Estimates, from a fitted model

Columns: ML-estimated band gap E_g [eV]; ML-estimated atomic volume [Å³]; ML-estimated Debye temperature [K]; ML-estimated formation enthalpy [eV atom⁻¹]; ML-estimated bulk modulus K [GPa]
Bi₁.₉₆Ge₀.₀₄Fe₃Si₃O₁₂ is 2.57 12.44 420 -2.2 89
PbOs₂O₆ is 0.33 13.25 298 -1.1 140
Sb₀.₅₇Bi₁.₄₃Te₂S (R3̄m) is 0.29 30.8 175 -0.21 41.1
YAgGeS₄ is 2.61 22.1 259 -1.1 49.6
CsAg₅(PS₄)₂ is 2.61 22.9 191 -0.46 37.7
Li₂Ga₂SiSe₆ is 3.11 23.4 245 -0.9 35.0
Y₂Si₂Pb₂O₉ is 3.95 14.03 372 -2.9 88
SiI₂.₈₅Cl₀.₁₅ is 3.45 40.9 100.0 -0.46 8.7